Machine-learning estimates, not calculations

formula	method	remark	work of separation [J/m²]
Pm-3m ScPd3(100)/I-42m Cu2HgGeS4(001)	surrogate r2SCAN+rVV10	this method failed a lab check: work of separation	2.34
P-3m1 Ta2C(0001)/P4/nmm InBi(102)	surrogate r2SCAN+rVV10	-	2.38
Pnma CaSnO3(010)/Pnma Ca2GeO4(010)	surrogate r2SCAN+rVV10	-	1.66
P4/mmm MnAl(001)/P4_2/n Nb3Si(100)	surrogate r2SCAN+rVV10	-	4.08
Fm-3m K2Te(110)/I-42m Cu2ZnSiTe4(001)	surrogate r2SCAN+rVV10	-	0.44
P6_3/mmc Os(10-11)/P2_1 Te2O5(100)	surrogate r2SCAN+rVV10	this method failed a lab check: work of separation	2.47
I4/mmm WSi2(001) on Fd-3m YPt2(110)	surrogate r2SCAN+rVV10	-	3.82
Pnma SrNbO3(100)/P2_13 RhSi(110)	surrogate r2SCAN+rVV10	-	2.27